Q: What does ML-r2SCAN+rVV10 with HSE06 band edges give for strontium pyroniobate (010) with a hexagonal niobium nitride (101̄1) overlayer (remark: this method failed a lab check)?
A: The electron barrier is -0.12 eV.

Task: estimate the ML-r2SCAN+rVV10 with HSE06 band edges result for magnesium silicon arsenide (100) with a Co₂AlSi₂(0001) overlayer (remark: this method failed a lab check).
Answer: electron barrier 0.96 eV

Q: What does ML-r2SCAN+rVV10 with HSE06 band edges give for trigonal silica(011̄1) with a LuMg(100) overlayer (remark: this method failed a lab check)?
A: The electron barrier is 1.97 eV.

Q: What does ML-r2SCAN+rVV10 with HSE06 band edges give for Cu₂SiSe₃(010) with a hexagonal cobalt(0001) overlayer (remark: this method failed a lab check)?
A: The electron barrier is 0.45 eV.